These calculated values have been blurred a little, so none is exact.

Note on the (C_{Ga}–Sc_{Ga}) defect complex in wurtzite GaN (No. 186): complex binding energy (E_F at the VBM, positive = bound) with approximate HSE06 hybrid DFT is 0.72 eV.
Approximate HSE06 hybrid DFT | the (V_{Cd}–V_{Cd}) defect complex in sphalerite-type CdTe (remark: v_Cd–v_Cd can rearrange into a lower defect) | complex binding energy (V_{Cd}^{2-} + V_{Cd}^{0} → (V_{Cd}-V_{Cd})^{2-}, positive = bound) | 0.14 eV
System: the (Al_{Ge}–V_{O}) defect complex in alpha-quartz GeO2 (remark: a lower state of Al_Ge–v_O(+2) may be missing); functional: approximate HSE06 hybrid DFT; complex binding energy (Al_{Ge}^{0} + V_{O}^{2+} → (Al_{Ge}-V_{O})^{2+}, positive = bound): 0.5 eV.
In approximate HSE06 hybrid DFT, the complex binding energy (Al_{In}^{0} + Zn_{In}^{-} → (Al_{In}-Zn_{In})^{-}, positive = bound) associated with the (Al_{In}–Zn_{In}) defect complex in cubic In2O3 is -0.12 eV.
With approximate HSE06 hybrid DFT, the complex binding energy (E_F at the VBM, positive = bound) for the (Be_{Ga}–V_{Ga}) defect complex in CuAu-I ordered In0.5Ga0.5As (an ordered alloy) (remark: Be_Ga–v_Ga(0) can rearrange into a lower defect; the host may rearrange around Be_Ga–v_Ga(0); Be_Ga–v_Ga can rearrange into a lower defect; v_Ga can rearrange into a lower defect) is about 0.73 eV.
Next is the (Ge_{Al}–Hf_{Al}) defect complex in wurtzite AlN (No. 186), where approximate HSE06 hybrid DFT puts the complex binding energy (Ge_{Al}^{-} + Hf_{Al}^{0} → (Ge_{Al}-Hf_{Al})^{-}, positive = bound) at about 1.3 eV.
The entry for the (In_{Ga}–Li_{Ga}) defect complex in monoclinic Ga2O3 (remark: the host may rearrange around In_Ga–Li_Ga(+1)) records the approximate PBE0 complex binding energy (In_{Ga}^{0} + Li_{Ga}^{+} → (In_{Ga}-Li_{Ga})^{+}, positive = bound) as about -0.24 eV.
The table lists the approximate PBE0 complex binding energy (Al_{Sn}^{-} + Nb_{Sn}^{+} → (Al_{Sn}-Nb_{Sn})^{0}, positive = bound) for the (Al_{Sn}–Nb_{Sn}) defect complex in rutile SnO2 (No. 136) as 0.21 eV.
Based on approximate PBE0, the complex binding energy (Mg_{Hf}^{2-} + Ti_{Hf}^{2-} → (Mg_{Hf}-Ti_{Hf})^{4-}, positive = bound) for the (Mg_{Hf}–Ti_{Hf}) defect complex in orthorhombic HfO2 (No. 29) (remark: Mg_Hf–Ti_Hf(-4) may not be converged) is estimated at -0.64 eV.
Property: complex binding energy (E_F at the VBM, positive = bound); system: Ga on Si's site next to Sn on Si's site in α-quartz SiO2 (P3221) (remark: the host may rearrange around Ga_Si–Sn_Si(+1)); approximate HSE06 hybrid DFT value: about -0.1 eV.
Applied to the (Si_{Al}–V_{La}) defect complex in rhombohedral perovskite LaAlO3, approximate HSE06 hybrid DFT gives the complex binding energy (Si_{Al}^{+} + V_{La}^{3-} → (Si_{Al}-V_{La})^{2-}, positive = bound) as 0.52 eV.
Note on the (C_{Al}–N_{O}) defect complex in α-Al2O3 (remark: C_Al–N_O(+4) has rearranged away from the named sites; N_O(+4) may not be converged): complex binding energy (E_F at the VBM, positive = bound) with approximate HSE06 hybrid DFT is about 2.0 eV.
If approximate HSE06 hybrid DFT is used for Sb on Ge's site next to interstitial O in diamond-cubic Ge (Fd-3m), the resulting complex binding energy (E_F at midgap, positive = bound) is 0.03 eV.
For a system consisting of the (N_{O}–Y_{Sn}) defect complex in alpha-SnO (No. 129) (remark: N_O–Y_Sn(0) has rearranged away from the named sites), the approximate HSE06 hybrid DFT complex binding energy (E_F at the CBM, positive = bound) is about -0.02 eV.
In approximate HSE06 hybrid DFT, the complex binding energy (Si_{Ge}^{0} + H_{i}^{+} → (Si_{Ge}-H_{i})^{+}, positive = bound) associated with the (Si_{Ge}–H_{i}) defect complex in diamond-cubic Ge is 0.2 eV.
The approximate PBE0 functional places the complex binding energy (Al_{Ga}^{0} + Ge_{Ga}^{+} → (Al_{Ga}-Ge_{Ga})^{+}, positive = bound) for Al on Ga's site next to Ge on Ga's site in beta-Ga2O3 (C2/m) at about 0.0 eV.
Within the approximate r2SCAN meta-GGA approximation, the complex binding energy (Se_{As}^{+} + Zn_{Ga}^{-} → (Se_{As}-Zn_{Ga})^{0}, positive = bound) for the (Se_{As}–Zn_{Ga}) defect complex in zincblende GaAs takes the value about 0.29 eV.
What does approximate HSE06 hybrid DFT give for the complex binding energy (E_F at the CBM, positive = bound) of the (F_{O}–Mg_{Ti}) defect complex in anatase (TiO2)? about 0.6 eV.
